Estimates for ideal, clean interfaces

surrogate r2SCAN+rVV10 run on ZrGe(001) (Pnma) on a TiO(001) (C2/m) substrate finished: work of separation = 2.27 J/m^2
surrogate r2SCAN+rVV10 run on C(111) (Fd-3m) on a RbNdS2(10-11) (R-3m) substrate finished: work of separation = 0.55 J/m^2
surrogate r2SCAN+rVV10 run on TbHg(111) (Pm-3m) on a RbLaO2(10-14) (R-3m) substrate (remark: this method failed a lab check: work of separation) finished: work of separation = 0.98 J/m^2
surrogate r2SCAN+rVV10 run on HoTe(100) (Fm-3m) on a Hf(0001) (P6_3/mmc) substrate finished: work of separation = 2 J/m^2
surrogate r2SCAN+rVV10 run on P63mc CdBr2(0001) on P42/nmc HfO2(101) finished: work of separation = 0.25 J/m^2
surrogate r2SCAN+rVV10 run on ZrTe(10-10) (P-6m2) on a GaAs(110) (F-43m) substrate (remark: this method failed a lab check: work of separation) finished: work of separation = 0.47 J/m^2
surrogate r2SCAN+rVV10 run on Fm-3m Al(111) on I4/mcm Nb5Si3(110) finished: work of separation = 3.38 J/m^2
surrogate r2SCAN+rVV10 run on Pm-3m NbIr3(111) on Fm-3m AgBr(100) (remark: this method failed a lab check: work of separation) finished: work of separation = 1.51 J/m^2
surrogate r2SCAN+rVV10 run on Fm-3m SrO(100) on Fm-3m Rb2SnCl6(100) finished: work of separation = 0.24 J/m^2
surrogate r2SCAN+rVV10 run on Fm-3m ZrN(100) on Pnnm CaCl2(010) (remark: this method failed a lab check: work of separation) finished: work of separation = 0.49 J/m^2
surrogate r2SCAN+rVV10 run on Sc(0001)/TaSi2(11−21) (remark: this method has passed no lab check, and failed one on pairs that react) finished: work of separation = 3.93 J/m^2
surrogate r2SCAN+rVV10 run on Cmcm NiB(010) on C2/c MgGeO3(110) (remark: this method failed a lab check: work of separation) finished: work of separation = 0.68 J/m^2
surrogate r2SCAN+rVV10 run on CuAl(001) (C2/m) on a TiAl3(001) (I4/mmm) substrate finished: work of separation = 3.12 J/m^2
surrogate r2SCAN+rVV10 run on P42/mnm CoGa3(001) on F-43m InAs(100) (remark: this method failed a lab check: work of separation) finished: work of separation = 2.14 J/m^2
surrogate r2SCAN+rVV10 run on NbPd3(001) (I4/mmm) on a Ni3Sn4(001) (C2/m) substrate finished: work of separation = 3.34 J/m^2
surrogate r2SCAN+rVV10 run on W(100) (Im-3m) on a Hg3S2Cl2(100) (I2_13) substrate (remark: this method failed a lab check: work of separation) finished: work of separation = 3.43 J/m^2